Surrogate-model predictions

With ML-predicted HSE06, we obtain for an extra Li atom between lattice sites in the first coordination shell of a vacancy on the C sublattice in 4H-SiC (remark: shallow levels aren't counted) a 0/-1 level relative to the VBM of 2.14 eV.